Estimates for ideal, clean interfaces

| compound | functional | remark | work of separation [J/m²] |
|---|---|---|---|
| Y₅Ge₃ (10-10) grown on ZnSe₂ (110) | ML-estimated r2SCAN+rVV10 | this method failed a lab check: work of separation | 3.4 |
| C2/c YNbO4(22-1) on Pnma YCuS2(100) | ML-estimated r2SCAN+rVV10 | - | 1.1 |
| AlB2-type YSi₂ (10-10) grown on NaYS₂ (10-14) | ML-estimated r2SCAN+rVV10 | this method failed a lab check: work of separation | 0.7 |
| interface between Pt (111) and OsB₂ (110) | ML-estimated r2SCAN+rVV10 | this method has passed no lab check, and failed one on pairs that react | 4.1 |
| Cr(110) on HfO2(100) (polar orthorhombic hafnia structure) | ML-estimated r2SCAN+rVV10 | this method failed a lab check: a work of adhesion's change between two substrates | 2.2 |
| NbRu (101) grown on DyH₂ (111) | ML-estimated r2SCAN+rVV10 | - | 2.7 |
| R-3m CsICl2(10-11) on F-43m NbRuSb(110) | ML-estimated r2SCAN+rVV10 | - | 2.2 |
| NbRu (111) grown on CaHBr (001) | ML-estimated r2SCAN+rVV10 | this method failed a lab check: work of separation | 0.5 |